Q: What does ML-HSE06 give for KSrTiSbO₆ in No. 99?
A: The predicted band gap is 3.28 eV.

Q: What does ML-HSE06 give for AgGaAl₂F₈ in No. 164?
A: The predicted band gap is 4.38 eV.

Task: estimate the ML-HSE06 result for Cs₄InGa₃Se₈ in No. 9.
Answer: predicted band gap 2.97 eV

Q: What does ML-HSEsol give for Ba₂Ra₂Th₃O₁₀ in No. 15?
A: The predicted band gap is 4.89 eV.

Q: What does ML-HSE06 give for Zn(IO₃)₂ in No. 15?
A: The predicted band gap is 4.84 eV.

Task: estimate the ML-HSE06 result for C₄H₁₂N₄O₆ in No. 4.
Answer: predicted band gap 5.63 eV

Q: What does ML-HSE06 give for LaHfNbO₅ in No. 4?
A: The predicted band gap is 2.03 eV.

Q: What does ML-HSE06 give for BaHgSe₂O₆ in No. 15?
A: The predicted band gap is 4.37 eV.

Task: estimate the ML-HSE06 result for K2AlF5·H2O in Cmcm.
Answer: predicted band gap 8.63 eV

Q: What does ML-HSE06 give for TiV₃C₄ in No. 166?
A: The predicted band gap is 0.00 eV.

Task: estimate the ML-HSE06 result for Ca₁₂V₃P₃O in No. 39.
Answer: predicted band gap 0.00 eV

Task: estimate the ML-HSE06 result for SrP₆N₁₂H₄ in No. 42.
Answer: predicted band gap 5.99 eV

Q: What does ML-HSEsol give for Mg₈Cd₁₆TeSe₁₆S₇ in No. 6?
A: The predicted band gap is 2.06 eV.

Q: What does ML-HSE06 give for SrSn₂Se₃ in No. 164?
A: The predicted band gap is 0.76 eV.

Task: estimate the ML-evGW0 result for Cs₂KLuAs₂ in No. 71.
Answer: predicted band gap 2.21 eV

Task: estimate the ML-HSE06 result for SnTcF₆ in No. 148.
Answer: predicted band gap 3.69 eV

Q: What does ML-HSE06 give for CoCuAs₃Pd₃O₁₅ in No. 1?
A: The predicted band gap is 1.93 eV.

Task: estimate the ML-HSE06 result for NaSr₂AcTe₄ in No. 10.
Answer: predicted band gap 2.10 eV

Task: estimate the ML-HSE06 result for KCr(SO₄)₂ in No. 12.
Answer: predicted band gap 4.82 eV

Q: What does ML-HSE06 give for Li₄CrVTe₂O₁₂ in No. 1?
A: The predicted band gap is 2.28 eV.

Q: What does ML-HSE06 give for Lu₃LaO₆ in No. 206?
A: The predicted band gap is 5.00 eV.

Task: estimate the ML-HSE06 result for SnGe₂Sb₁₂Te₁₈SeS₂ in No. 164.
Answer: predicted band gap 0.37 eV

Q: What does ML-HSE06 give for Rb₂Ce₂MgSe₆ in No. 12?
A: The predicted band gap is 2.03 eV.

Task: estimate the ML-HSE06 result for BiInAl₂S₆ in No. 15.
Answer: predicted band gap 2.29 eV